Machine-learning estimates, not calculations

Crystal  Symmetry  Case  Method  Remark  Result
zinc-blende AlAs  -  Sr_Al-O_i complex  ML-predicted HSE06  -  binding energy for all-neutral constituents 0.45 eV
polar orthorhombic HfO2  -  Co_i interstitial beside substitutional Ta on the Hf sublattice  estimated HSE06  shallow levels aren't counted  position of the 0/-1 level above the VBM 4.87 eV
hexagonal La2O3  P-3m1  C replacing an O atom next to Si on the La site  ML-estimated HSE06  -  charge-conserving binding energy for C_O(0) + Si_La(+1) → C_O–Si_La(+1) 1.54 eV
monoclinic ZrO2  -  W substituting for Zr adjacent to Al on the Zr sublattice  estimated HSE06  shallow levels aren't counted  transition level above valence band (+1/0) 3.26 eV
rutile SnO2  -  1NN complex of one Lu atom in place of a host Sn atom with the Sc_Sn substitutional defect  surrogate HSE06  -  binding energy (positive if they attract) (between neutral defects) 0.84 eV
α-quartz SiO2  -  single P atom replacing O and a single Ga atom replacing Si on neighbouring sites  ML-estimated HSE06  shallow levels aren't counted  transition level above valence band (+1/0) 2.69 eV
HfSiO4  I41/amd  interstitial iron paired with a sodium atom at an interstitial site  surrogate HSE06  -  complex binding energy, Fe_i(-2) + Na_i(-1) → Fe_i–Na_i(-3) 0.31 eV
In2O3  Ia-3  Ti interstitial carrying total charge +2, bixbyite  ML-predicted r2SCAN  -  migration barrier 1.58 eV
SiC  F-43m  C-site La with an adjacent C vacancy, q = +1, 3C  surrogate r2SCAN  -  hopping barrier for long-range diffusion 6.59 eV
bixbyite Y2O3  -  substitutional K on the Y site in the first coordination shell of B substituting for Y  ML-estimated HSE06  shallow levels aren't counted  position of the -1/-2 level above the VBM 1.72 eV
silicon  -  Sc substituting for Si next to a Cu atom at an interstitial site  ML-predicted HSE06  -  pair binding energy at total charge 0 0.8 eV
bulk 2H-MoS2  -  nearest-neighbour pair of Ti occupying one Mo site and substitutional Be on the Mo site  ML-HSE06  -  binding energy of the pair in charge state 0 0.63 eV
orthorhombic Si2N2O  -  Sn at a site normally held by Si in the first coordination shell of C occupying one N site  ML-HSE06  -  binding energy of the pair in charge state -1 0.28 eV
wurtzite ZnO  P63mc  Te_O-V_O pair  ML-predicted HSE06  -  binding energy associated with Te_O(0) + v_O(+2) → Te_O–v_O(+2) 0.58 eV
TiO2  P42/mnm  Co atom at an interstitial site carrying total charge +2, rutile  ML-predicted r2SCAN  -  migration barrier 1 eV
W  Im-3m  vacancy-mediated manganese diffusion, bcc, on W's site, paired with a vacancy of W  ML-predicted r2SCAN  -  hopping barrier for long-range diffusion 1.96 eV
SiGe, ordered as zinc blende (the real alloy is random)  -  Se on Si's site next to interstitial Na  ML-HSE06  shallow levels aren't counted  thermodynamic charge transition level (+1/0) from the valence band 1.02 eV
germanium  -  Sb_Ge-W_Ge pair  ML-predicted HSE06  -  fixed-charge binding energy (q = +2) -0.16 eV
rock-salt MgO  -  Nb on Mg's site next to interstitial N  estimated HSE06  shallow levels aren't counted  +4/+3 level relative to the VBM 0.61 eV
crystalline InGaZnO4, with Ga and Zn ordered in rows  -  Mn_Ga-Sn_In complex  estimated HSE06  -  binding energy (attraction positive) for Mn_Ga(+2) + Sn_In(+1) → Mn_Ga–Sn_In(+3) -0.57 eV
CdTe  -  interstitial C carrying total charge +4, zinc-blende  ML-predicted r2SCAN  -  migration enthalpy 1.2 eV
NiSi  Pnma  vacancy-mediated C diffusion, orthorhombic, on Ni's site, paired with a vacancy of Ni  surrogate r2SCAN  -  energy barrier for diffusion (excluding formation) 1.92 eV
HfZrO4  Pc  Si on Hf's site next to interstitial Na, an ordered alloy  ML-HSE06  -  binding energy of the neutral pair 1.3 eV
bulk hexagonal BN  -  substitutional Se on the N site and interstitial Cu side by side  ML-estimated HSE06  -  association energy for Se_N(+1) + Cu_i(+2) → Se_N–Cu_i(+3) -1.65 eV